Machine-learning estimates, not calculations

hexagonal La2O3, C–Mn complex (C_La–Mn_i) | ML-HSE06 (remark: shallow levels aren't counted) | (4−/3−) level relative to the valence band maximum: 4.36 eV
cubic Y2O3 in Ia-3, P on Y's site next to interstitial O | estimated HSE06 (remark: shallow levels aren't counted) | (2−/0) level relative to the valence band maximum: 4.26 eV
monoclinic ZrO2 in P2_1/c, monoclinic, vacancy–F complex (V_O–F_i) | ML-HSE06 (remark: shallow levels aren't counted) | (0/1+) level relative to the valence band maximum: 4.18 eV
2H-MoS2, Fe–H complex (Fe_Mo–H_i) | estimated HSE06 (remark: shallow levels aren't counted) | (1−/0) level relative to the valence band maximum: 1.22 eV
diamond cubic Si in Fd-3m, P on Si's site next to interstitial Si | ML-predicted HSE06 (remark: shallow levels aren't counted) | (1+/3+) level relative to the valence band maximum: 0.03 eV
rutile TiO2, La–vacancy complex (La_Ti–V_O) | ML-HSE06 (remark: shallow levels aren't counted) | (1+/2+) level relative to the valence band maximum: 0.43 eV
monoclinic HfO2 in P2_1/c, monoclinic, Sc–N complex (Sc_Hf–N_i) | ML-HSE06 (remark: shallow levels aren't counted) | (1+/2+) level relative to the valence band maximum: 1.41 eV
β-SiC, Pt–vacancy complex (Pt_C–V_Si) | estimated HSE06 (remark: shallow levels aren't counted) | (1−/0) level relative to the valence band maximum: 1.53 eV